{"formula": "Cs2BrCl5", "sg": "P21/m", "xc": "ML-HSE06", "electronic dielectric constant": 3.1}